Machine-learning estimates, not calculations

* sapphire (aluminum oxide), Ge–Cu defect pair (Ge_{Al}–Cu_{i}): ML-estimated HSE06 (remark: shallow levels aren't counted) transition level above valence band (+3/+2) 2.16 eV
* zinc-blende ZnS [F-43m], complex formed by a titanium-on-zinc substitution and a boron-on-zinc substitution: surrogate HSE06 (remark: shallow levels aren't counted) transition level above valence band (+3/+2) 0.97 eV
* silicon, N–Na defect pair (N_{Si}–Na_{i}): ML-estimated HSE06 (remark: shallow levels aren't counted) transition level above valence band (+1/0) 0.07 eV
* alpha-quartz silicon dioxide, As–Hf defect pair (AsSi–HfSi): estimated HSE06 (remark: shallow levels aren't counted) transition level above valence band (+1/-1) 4.12 eV
* InGaZnO4 [P2/m], Ge on Zn's site next to interstitial Fe, an ordered alloy: estimated HSE06 (remark: shallow levels aren't counted) transition level above valence band (+3/+2) 2 eV
* monoclinic hafnia, C–Mn defect pair (C_{i}–Mn_{i}): ML-estimated HSE06 (remark: shallow levels aren't counted) transition level above valence band (-2/-3) 4.93 eV
* hafnium orthosilicate [#141], N–Be defect pair (N_{O}–Be_{i}): surrogate HSE06 (remark: shallow levels aren't counted) transition level above valence band (-1/-3) 7.16 eV
* HZO [#7], Se–W defect pair (SeO–WHf), atomically ordered alloy: ML-estimated HSE06 (remark: shallow levels aren't counted) transition level above valence band (+4/+2) 1.37 eV
* bixbyite In2O3 [Ia-3], Y on In's site next to Zn on In's site: ML-predicted HSE06 (remark: shallow levels aren't counted) transition level above valence band (+1/0) 0.59 eV
* boron nitride [#216], F–Nb defect pair (FN–NbB): ML-HSE06 (remark: shallow levels aren't counted) transition level above valence band (+4/+3) 1.35 eV
* aluminum nitride, C–vacancy defect pair (CAl–VAl): ML-predicted HSE06 (remark: shallow levels aren't counted) transition level above valence band (0/-1) 2.24 eV
* cuprite (copper(I) oxide), F–N defect pair (FO–NO): ML-HSE06 (remark: shallow levels aren't counted) transition level above valence band (0/-2) 1.42 eV